# Properties predicted by machine learning for known or invented materials

Q: What does ML-r2SCAN+rVV10 give for FeMnS2 [P-4m2] (at 300 kelvin)?
A: The lattice thermal conductivity κ_pure of isotopically pure material is 11.1 W/(m K).

Task: estimate the ML-r²SCAN result for Li5PS [P6_3/mmc].
Answer: directionally averaged lattice thermal conductivity κl at 300 K for a monoisotopic composition (Peierls–Boltzmann equation, r2SCAN) 3.10 W/(m K)

Task: estimate the ML-r²SCAN result for Li6MgO4 [Cmcm] (at 300 K).
Answer: lattice thermal conductivity κ_pure of isotopically pure material 6.5 W/(m K)

Task: estimate the ML-r²SCAN result for CaSiO2 [P2_1/m] (at 300 kelvin).
Answer: lattice thermal conductivity κ_pure of isotopically pure material 6.2 W/(m K)

Q: What does ML-r²SCAN give for ZrPbO3 [R3m] (at 300 kelvin)?
A: The lattice thermal conductivity κ_pure of isotopically pure material is 2.42 W/(m K).

Q: What does ML-r²SCAN give for Sc9Ti3N13 [R3] (at 300 K)?
A: The lattice thermal conductivity κ_pure of isotopically pure material is 7.0 W/(m K).

Task: estimate the ML-r2SCAN+U result for VNi2O4 [I41/a] (at 300 K).
Answer: lattice thermal conductivity κ_pure of isotopically pure material 18.9 W/(m K)

Q: What does ML-r2SCAN+rVV10 give for Ca2P2Se6 [P-1] (at 300 kelvin)?
A: The lattice thermal conductivity κ_pure of isotopically pure material is 1.06 W/(m K).